# Estimates from a network trained on simulations for known or invented materials

## melilite CoSr2Si2O7, Y_Sr
ML-r2SCAN with HSE06 band edges results
remark: further charges may be stable
transition level above valence band (+1/0): 4.2 eV

## largely disordered In3Ta on amorphous HfO2, with 2 interfacial O atoms per nm²
ML-r²SCAN results
remark: a learned potential made the glass; this method failed a lab check
effective work function: 4.2 eV

## AgAsTeO6 (space group No. 149), (11-22) slab
ML-r2SCAN+rVV10 results
ionization energy: 6.6 eV

## Pa2RaS5 (space group No. 140)
ML-r2SCAN+rVV10 results
estimated band gap: 0.0 eV